About these data: all values are estimated by a machine-learned model of the named method and are neither calculated nor measured. Some random noise has been added.

For platinum (001)/Li-ended lithium aluminate (101) with a sheet density of 2.4e14 S atoms per cm² between film and substrate (remark: not checked against measurements), we find the surrogate r2SCAN impurity-modified work of separation to be 0.6 J m-2.
Our surrogate r2SCAN+rVV10 estimate of the work of separation (relaxed separated slabs minus the joined interface, per unit area, with the impurity on its preferred side) for gold (001) deposited over O at a coverage of 1/4 ML on lithium tantalate (10-10) (remark: this method failed a lab check: a work of adhesion's change between two substrates) is about 1.2 J m-2.
For a film of ruthenium aluminide (110) on lanthanum scandate (001) with 10.7 Cl atoms per square nanometre at the interface (remark: not checked against measurements), the work of separation after relaxation expected from surrogate r2SCAN is 0.57 J m-2.
For the AgMg (110)/gallium nitride (10-10) junction incorporating 2.0 S atoms per square nanometre (remark: this method failed its lab check), the surrogate r2SCAN+rVV10 relaxed work of separation is 1.1 J m-2.
As for silver (001) on dimolybdenum nitride (001) with Si impurities at 9.7e14 cm⁻² between them (remark: this method has passed no lab check, and failed one on pairs that react), the relaxed separation work (lower of the values for leaving the impurity on the film or on the substrate) with surrogate r2SCAN+rVV10 comes out at 1.8 J m-2.
Checked the surrogate r2SCAN interfacial work of separation (both surfaces relaxed, impurity retained by the one that binds it more strongly) for the antimony (0001)-on-potassium chloride (001) interface carrying H at a coverage of 0.42 ML (remark: not checked against measurements) and got about 0.1 J m-2.
If you need the relaxed work of separation (cost per unit area of detaching the film, with the impurity on the more favourable face) for the calcium (001)/WC-ended ditungsten carbide (110) boundary decorated with 3.3e14 atoms/cm² of O (remark: this method has passed no lab check, and failed one on pairs that react), surrogate r2SCAN+rVV10 gives 2.19 J m-2.
Modelling the tantalum (110)/pentatitanium trisilicide (10-10) stack with a sheet density of 1.5e15 B atoms per cm² between the layers (remark: not checked against measurements) with surrogate r2SCAN, one finds that the work of separation after relaxation is 4.3 J m-2.
Based on surrogate r2SCAN+rVV10, the relaxed adhesion energy (work per area to split the interface, minimized over which surface keeps the impurity) for an interface holding an amount of F equivalent to 0.57 ML between copper (111) and Sc-ended scandium diboride (0001) (remark: this method has passed no lab check, and failed one on pairs that react) is estimated at about 0.8 J m-2.
When a film of lead (111) on B-ended vanadium diboride (0001) with Ti at 0.57 monolayer coverage at the interface (remark: this method has passed no lab check, and failed one on pairs that react) is treated with surrogate r2SCAN+rVV10, the relaxed adhesion energy (work per area to split the interface, minimized over which surface keeps the impurity) is 2.4 J m-2.
Checked the surrogate r2SCAN relaxed separation work for a film of nickel (001) on tetragonal zirconia-type hafnium oxide (101) with a sheet density of 1.3e15 C atoms per cm² at the interface (remark: not checked against measurements) and got about 0.4 J m-2.
For rhodium (111) bonded to molybdenum mononitride (10-11) with O at a dose of 1.2e15 cm^-2 in between (remark: this method has passed no lab check, and failed one on pairs that react), surrogate r2SCAN+rVV10 gives the relaxed separation energy per unit area as about 1.8 J m-2.
The work of separation (relaxed separated slabs minus the joined interface, per unit area, with the impurity on its preferred side) that surrogate r2SCAN+rVV10 assigns to a film of bismuth (0001) on palladium silicide (0001) with 1.2e15 Cl atoms per square centimetre at the interface (remark: this method has passed no lab check, and failed one on pairs that react) is about 0.9 J m-2.
If you need the work of separation (relaxed, with the impurity staying on whichever surface gives the lower energy) for baddeleyite-type zirconia (-111) coated with rhodium (111), with 5.3e14 Al atoms per square centimetre at the boundary (remark: this method failed a lab check: a work of adhesion's change between two substrates), surrogate r2SCAN+rVV10 gives 1.47 J m-2.
Method: surrogate r2SCAN+rVV10; property: relaxed separation energy per unit area; structure: the interface between iridium (111) and lanthanum phosphate (001) containing Mg at an areal density of 4.4 nm^-2 (remark: this method failed a lab check: a work of adhesion's change between two substrates); value: 1.5 J m-2.
